Machine-learning estimates, not calculations

1. film of Ta4AlC3(0001) on Hf3Te2(001): ML-r2SCAN+rVV10 W_sep 1.64 J/m^2
2. film of Ti3B4(001) on Si2N2O(110): ML-r2SCAN+rVV10 (remark: this method failed a lab check: work of separation) W_sep 2.57 J/m^2
3. film of monoclinic BiVO4(010) on Bi12GeO20(100): ML-r2SCAN+rVV10 W_sep 0.79 J/m^2
4. P63/mmc C(0001) on P3112 V6C5(0001): ML-r2SCAN+rVV10 W_sep 0.38 J/m^2
5. film of Cr2AlC(0001) on Ni2Ge(100): ML-r2SCAN+rVV10 W_sep 4.14 J/m^2
6. film of Lu2WO6(100) on ZnSnF6(01-12): ML-r2SCAN+rVV10 W_sep 1.09 J/m^2
7. C2/c Lu2SiO5(10-1) on Cccm SrGa2Te4(110): ML-r2SCAN+rVV10 W_sep 0.78 J/m^2
8. film of PdCoO2(01-15) on Ta2Ni(110): ML-r2SCAN+rVV10 W_sep 4.82 J/m^2
9. film of ScAl3(100) on VP(10-10): ML-r2SCAN+rVV10 W_sep 2.3 J/m^2
10. Fm-3m SrS(100) on F-43m ZrCoBi(110): ML-r2SCAN+rVV10 W_sep 0.89 J/m^2
11. film of Li2S(110) on GdTaO4(001): ML-r2SCAN+rVV10 W_sep 0.92 J/m^2
12. Al3Sc(111)–FeSi-structured CoSi(001) interface: ML-r2SCAN+rVV10 (remark: this method has passed no lab check, and failed one on pairs that react) W_sep 3.01 J/m^2
13. film of SrTiO3(100) on CdF2(111): ML-r2SCAN+rVV10 W_sep 0.85 J/m^2
14. film of Nb3Te4(10-10) on ScAs(100): ML-r2SCAN+rVV10 W_sep 0.96 J/m^2
15. Pb(001)–B-terminated aluminium diboride-structured ZrB2(0001) interface: ML-r2SCAN+rVV10 (remark: this method has passed no lab check, and failed one on pairs that react) W_sep 2.14 J/m^2
16. film of NiGe(101) on TaN(11-20) (P-6m2): ML-r2SCAN+rVV10 W_sep 3.21 J/m^2
17. film of BaAl2O4(0001) on rhombohedral Ga2O3(0001): ML-r2SCAN+rVV10 W_sep 3.48 J/m^2
18. film of Pt2B(0001) on ScPt3(111): ML-r2SCAN+rVV10 W_sep 3.74 J/m^2
19. film of BaAg2(011) on Dy(10-10): ML-r2SCAN+rVV10 W_sep 1.43 J/m^2
20. film of MgF2(110) on SrBi2O4(100): ML-r2SCAN+rVV10 W_sep 0.34 J/m^2
21. film of K2PtCl4(100) on GdTaO4(010): ML-r2SCAN+rVV10 W_sep 0.27 J/m^2
22. film of Ir4Si5(001) on ZrSiS(001): ML-r2SCAN+rVV10 W_sep 1.09 J/m^2
23. film of Cu2ZnSnS4(001) on Sr2ZnN2(001): ML-r2SCAN+rVV10 W_sep 1.49 J/m^2
24. film of Ti5Si3(10-10) on Hf(10-10): ML-r2SCAN+rVV10 W_sep 3.85 J/m^2
25. film of hexagonal YSi2(10-10) on VN(100): ML-r2SCAN+rVV10 W_sep 1.65 J/m^2
26. film of trigonal Pr2O3(0001) on cubic C(111): ML-r2SCAN+rVV10 W_sep 2.23 J/m^2
27. Fd-3m TiW(100) [bcc (100)] on I41/amd YSi2(001): ML-r2SCAN+rVV10 W_sep 3.74 J/m^2
28. film of Lu(10-10) on NaF(100): ML-r2SCAN+rVV10 (remark: this method failed a lab check: work of separation) W_sep 0.78 J/m^2
29. Pm-3m TbHg(110) on Fm-3m ThN(111): ML-r2SCAN+rVV10 W_sep 2.43 J/m^2
30. I-42d CuGaS2(110) on P42/nmc HfO2(001): ML-r2SCAN+rVV10 W_sep 0.95 J/m^2
31. film of V2C(010) on SnSe(100) (Pnma): ML-r2SCAN+rVV10 (remark: this method failed a lab check: work of separation) W_sep 2.01 J/m^2
32. Immm V3B4(001) on I41/amd HfSiO4(110): ML-r2SCAN+rVV10 (remark: this method failed a lab check: work of separation) W_sep 1.81 J/m^2